Estimates from a network trained on simulations for known or invented materials (not first-principles results)

With ML-HSE06, we obtain for TaBi3TeO9 [No. 4] a predicted minimum direct band gap with spin-orbit coupling of 3.53 eV.

Calculations on ThZr2F12 [C2/m] with ML-HSE06 yield a predicted minimum direct band gap with spin-orbit coupling of 8.03 eV.

Calculations on SmSr2SbSe6 [No. 14] with ML-r2SCAN (remark: 4f levels left out) yield a predicted minimum direct band gap with spin-orbit coupling of 0.73 eV.

With ML-HSE06, we obtain for RbVCl6 [C2/c] a predicted minimum direct band gap with spin-orbit coupling of 1.76 eV.

With ML-HSE06, we obtain for CuLaSrTeSe2 [No. 63] a predicted minimum direct band gap with spin-orbit coupling of 1.70 eV.

With ML-r2SCAN+rVV10, we obtain for HfCs2BrI5 [No. 107] a predicted minimum direct band gap with spin-orbit coupling of 2.21 eV.

Calculations on C2H8NCl [P21/m] with ML-r2SCAN+rVV10 yield a predicted minimum direct band gap with spin-orbit coupling of 6.17 eV.

With ML-r2SCAN, we obtain for LaTlRb2F8 [No. 10] a predicted minimum direct band gap with spin-orbit coupling of 3.78 eV.

Calculations on Ga2Zn5Te6 [No. 55] with ML-r2SCAN+rVV10 yield a predicted minimum direct band gap with spin-orbit coupling of 0.68 eV.

Calculations on InLaS2 [No. 166] with ML-r2SCAN+rVV10 yield a predicted minimum direct band gap with spin-orbit coupling of 2.11 eV.

With ML-r2SCAN+rVV10, we obtain for Rb2SiTeS2 [No. 12] a predicted minimum direct band gap with spin-orbit coupling of 2.46 eV.

Calculations on Gd2Se2O7 [No. 12] with ML-r2SCAN yield a predicted minimum direct band gap with spin-orbit coupling of 4.17 eV.

With ML-HSE06, we obtain for ordered Ba3BiSb0.5As0.5 [No. 14] a predicted minimum direct band gap with spin-orbit coupling of 0.94 eV.

With ML-r2SCAN, we obtain for Pb4GdSb3O13 [R3m] a predicted minimum direct band gap with spin-orbit coupling of 1.83 eV.

Calculations on Hf2O9V2 [No. 12] with ML-HSE06 yield a predicted minimum direct band gap with spin-orbit coupling of 4.27 eV.

Calculations on SrCs6F8 [No. 225] with ML-HSE06 yield a predicted minimum direct band gap with spin-orbit coupling of 7.10 eV.